Surrogate-model predictions

tetragonal SrTiO3 in I4/mcm, complex formed by a lithium interstitial defect and titanium-site copper
functional: surrogate HSE06 hybrid DFT
remark: shallow levels aren't counted
ε(1-/0) − E_v: 1.33 eV

low quartz (SiO2), complex formed by an iron interstitial defect and oxygen-site fluorine
functional: ML-predicted HSE06 hybrid DFT
remark: shallow levels aren't counted
ε(1-/0) − E_v: 5.73 eV

HfZrO4 in Pc, Ga on Zr's site next to Si on Hf's site, an ordered alloy
functional: ML-estimated HSE06 hybrid DFT
remark: shallow levels aren't counted
ε(0/1+) − E_v: 0.83 eV

wurtzite GaN in P63mc, complex formed by gallium-site antimony and nitrogen-site carbon
functional: ML-HSE06 hybrid DFT
association energy (neutral pair from neutral constituents, energy cost of separating the pair): 3.96 eV

wurtzite AlN, complex formed by a nitrogen vacancy and nitrogen-site arsenic
functional: ML-estimated HSE06 hybrid DFT
association energy ((As_N–V_N)^{3+} from As_N^{1+} + V_N^{2+}, energy cost of separating the pair): 0.44 eV

monoclinic HfO2, complex formed by hafnium-site nickel and hafnium-site lanthanum
functional: ML-predicted HSE06 hybrid DFT
association energy ((La_Hf–Ni_Hf)^{3-} from La_Hf^{1-} + Ni_Hf^{2-}, energy cost of separating the pair): 0.02 eV

h-BN in P63/mmc, complex formed by a nickel interstitial defect and a hydrogen interstitial defect
functional: estimated HSE06 hybrid DFT
association energy ((H_i–Ni_i)^{0} from H_i^{1-} + Ni_i^{1+}, energy cost of separating the pair): 2.38 eV

4H-SiC in P63mc, Ag on C's site next to interstitial C
functional: ML-HSE06 hybrid DFT
association energy (Fermi level in the middle of the gap, energy cost of separating the pair): 3.21 eV

rhombohedral LaAlO3 in R-3c, In on La's site next to a vacancy of La
functional: estimated HSE06 hybrid DFT
association energy (neutral pair from neutral constituents, energy cost of separating the pair): 0.38 eV

monoclinic ZrO2 in P21/c, complex formed by zirconium-site molybdenum and zirconium-site indium
functional: ML-estimated HSE06 hybrid DFT
association energy (neutral pair from neutral constituents, energy cost of separating the pair): 2.98 eV

rutile TiO2 in P42/mnm, Nb on Ti's site next to interstitial Mn
functional: ML-predicted HSE06 hybrid DFT
remark: shallow levels aren't counted
ε(0/1+) − E_v: 3.06 eV

β-Si3N4, complex formed by a vanadium interstitial defect and silicon-site phosphorus
functional: estimated HSE06 hybrid DFT
association energy (Fermi level in the middle of the gap, energy cost of separating the pair): 0.5 eV